Estimates, from a fitted model

# ML-estimated static relative permittivity; ML-estimated band-gap energy [eV]
Y$_{2}$MnS$_{4}$ = 12.2, 2.57
Hg$_{2}$Ni$_{3}$In$_{4}$Cr$_{6}$S$_{20}$ = 15.4, 0.88
Ta$_{2}$MgSr$_{3}$O$_{9}$ = 27.4, 4.49
ZnLi$_{2}$P$_{2}$O$_{7}$ = 6.8, 6.96
Li$_{2}$ZrMnO$_{4}$ = 16.5, 3.39
V2(OH)3I = 6.6, 2.47
H$_{2}$Cd = 13.5, 3.41
In$_{2}$Ta$_{3}$SrPO$_{10}$ = 38.3, 2.16
VBa$_{2}$SbO$_{6}$ = 21.7, 1.53
La$_{2}$K$_{3}$Br$_{9}$ = 7.9, 5.13
MgN (Fm-3m) = 12.4, 2.04
LiBrO3 = 6.6, 5.66
SrK$_{6}$B$_{12}$Cl$_{4}$O$_{24}$ = 5.6, 6.45
AgAl0.53Ga0.47O2 = 10.3, 2.77
Rh$_{2}$DyCsSe$_{5}$ = 14.0, 0.85
Ba$_{0.7}$Ca$_{0.3}$TiO$_{3}$ = 450, 3.40
TiCaRbF$_{7}$ = 7.8, 5.71
Mg0.744Fe0.186O = 12.0, 3.15
O$_{3}$PdY = 13.6, 1.33
Nd$_{2}$Mg$_{0.2}$Zn$_{0.8}$IrO$_{6}$ = 18.4, 0.79
Mg$_{6}$As$_{7}$ = 17.4, 1.27
Zr$_{3}$CaSr$_{6}$Ge$_{9}$S$_{31}$ = 14.5, 2.59
Ti$_{4}$Ni$_{3}$SrO$_{12}$ = 58, 2.23
CoMnSc$_{2}$O$_{6}$ = 17.9, 1.55
triclinic MoCrTaO$_{7}$ (No. 2) = 10.1, 2.49
VZnKO$_{4}$ = 7.7, 3.43
NbTiTmO$_{6}$ = 25.0, 3.60
BaCaGeO4 = 13.0, 5.29
Ga$_{5}$Tb$_{3}$S$_{12}$ = 12.7, 2.61
BaY2O4 (I4/mmm) = 18.7, 5.22
AgRb$_{2}$IO = 7.5, 2.73
InCsO$_{2}$ = 11.0, 3.49